Crystal; Space group; Case; Method; γ_surf [J/m2]
Ta₄NbB₆ (131) surface; #65; -; ML-DFT-r2SCAN; 3.02
Ag16Ga15InSe24S8; P1; (010) surface; ML-DFT-r2SCAN; 0.38
TaVCr₄ (110) surface; #216; -; ML-DFT-r2SCAN; 3.37
SnS₂ (0001) surface; #157; -; ML-r2SCAN+rVV10; 0.14